# A fitted model's guesses (not calculations)

ML-r2SCAN with HSE06's shift predicts that amorphous Sb13Ge9Se53Te25 (remark: a learned potential made the glass; this method failed a lab check) has an estimated Tauc gap of 1.05 eV.

ML-r2SCAN with HSE06's shift predicts that amorphous Si58B28Ca14 oxynitride with 22% N (remark: a learned potential made the glass; this method failed a lab check) has an estimated Tauc gap of 5.70 eV.